Task: estimate the ML-r²SCAN result for Hf₆Ti₁₂AsS₃N₂ (R3̄m).
Answer: λ at the reflectance dip 504 nm

Task: estimate the ML-r²SCAN result for La6MgSb2 (P-62m).
Answer: λ at the reflectance dip 469 nm